Surrogate-model predictions

## β-silicon nitride [P6₃/m], nitrogen–oxygen complex (N_Si–Oᵢ)
estimated HSE06 results
E_bind (energy cost of separating the pair) for N_Si′′ + Oᵢ′′ -> (N_Si-Oᵢ)′′′′: -0.52 eV

## wurtzite beryllium oxide, scandium–tantalum complex (Sc_Be–Ta_Be)
ML-predicted HSE06 results
E_bind (energy cost of separating the pair) for Sc_Be′ + Ta_Be′′ -> (Sc_Be-Ta_Be)′′′: 1.12 eV

## monoclinic zirconia, diffusion of interstitial nitrogen, 5+ charge state
ML-HSE06 results
migration barrier: 1.68 eV

## corundum alumina, diffusion of the Ta_Al-V_Al complex, 1- charge state
ML-predicted r²SCAN results
migration barrier: 2.74 eV

## beta-Ga2O3 [C2/m], Mo on Ga's site next to interstitial H
surrogate HSE06 results
E_bind (energy cost of separating the pair) for neutral pair from neutral constituents: 0.1 eV

## SiO2 [P3221], C migration by the vacancy mechanism, α-quartz, on O's site, paired with a vacancy of O, charge +2
ML-r²SCAN results
migration barrier: 3.72 eV

## wurtzite ZnO [P63mc], Li on Zn's site next to Se on O's site
ML-predicted HSE06 results
E_bind (energy cost of separating the pair) for Li_Zn× + Se_O•• + h⁺ -> (Li_Zn-Se_O)•••: 2.62 eV

## zircon-type hafnium silicate, diffusion of interstitial arsenic, 5+ charge state
ML-r²SCAN results
migration barrier: 1.4 eV

## ferroelectric orthorhombic hafnium oxide, boron–copper complex (B_Hf–Cuᵢ)
ML-estimated HSE06 results
E_bind (energy cost of separating the pair) for Fermi energy at the conduction band edge: 0.99 eV

## zinc blende gallium arsenide [F4̄3m], niobium–nickel complex (Nb_Ga–Niᵢ)
estimated HSE06 results
E_bind (energy cost of separating the pair) for Nb_Ga× + Niᵢ× -> (Nb_Ga-Niᵢ)×: 0.29 eV

## wurtzite GaN [P63mc], Mn on Ga's site next to Re on Ga's site
ML-HSE06 results
E_bind (energy cost of separating the pair) for Mn_Ga′ + Re_Ga• -> (Mn_Ga-Re_Ga)×: 0.94 eV

## bixbyite In2O3 [Ia-3], Br on O's site next to interstitial Ni
ML-predicted HSE06 results
E_bind (energy cost of separating the pair) for Br_O• + Niᵢ• -> (Br_O-Niᵢ)••: -0.33 eV

## beta-silicon carbide, aluminum–phosphorus complex (Al_C–P_Si)
estimated HSE06 results
E_bind (energy cost of separating the pair) for neutral pair from neutral constituents: 2.29 eV

## wurtzite aluminum nitride [P6₃mc], nitrogen–nitrogen complex (N_Al–Nᵢ)
surrogate HSE06 results
remark: shallow levels aren't counted
charge-state transition level (4-/3-) under the CBM: 0.12 eV

## cubic diamond (carbon), aluminum–oxygen complex (Al_C–Oᵢ)
ML-predicted HSE06 results
remark: shallow levels aren't counted
charge-state transition level (0/+) under the CBM: 4.05 eV

## HfZrO4 [Pc], Al on Hf's site next to Sr on Hf's site, an ordered alloy
ML-HSE06 results
E_bind (energy cost of separating the pair) for neutral pair from neutral constituents: 1.42 eV

## α-SnO [P4/nmm], Zr on Sn's site next to interstitial Li
ML-predicted HSE06 results
E_bind (energy cost of separating the pair) for neutral pair from neutral constituents: 0.05 eV

## diamond cubic Si [Fd-3m], interstitial Ni next to interstitial Si
ML-predicted HSE06 results
remark: shallow levels aren't counted
charge-state transition level (-/0) referenced to the VBM: 1.04 eV

## cubic indium phosphide [F4̄3m], aluminum–tellurium complex (Al_In–Te_P)
estimated HSE06 results
E_bind (energy cost of separating the pair) for Al_In× + Te_P• -> (Al_In-Te_P)•: 0.03 eV

## diamond-cubic Ge [Fd-3m], P on Ge's site next to interstitial Li
estimated HSE06 results
E_bind (energy cost of separating the pair) for P_Ge• + Liᵢ• -> (P_Ge-Liᵢ)••: -0.38 eV

## cubic yttrium oxide [Ia3̄], boron–beryllium complex (B_Y–Be_Y)
estimated HSE06 results
remark: shallow levels aren't counted
charge-state transition level (-/0) under the CBM: 4.05 eV

## bulk 2H-tungsten diselenide, diffusion of interstitial bromine, 1+ charge state
surrogate r²SCAN results
migration barrier: 0.9 eV

## zinc blende ZnS, manganese–vacancy complex (Mn_Zn–V_Zn)
ML-HSE06 results
E_bind (energy cost of separating the pair) for Mn_Zn× + V_Zn′′ -> (Mn_Zn-V_Zn)′′: 0.15 eV

## zirconium silicate [I4₁/amd], gallium–phosphorus complex (Ga_Si–P_O)
ML-estimated HSE06 results
E_bind (energy cost of separating the pair) for Ga_Si′ + P_O• -> (Ga_Si-P_O)×: 0.87 eV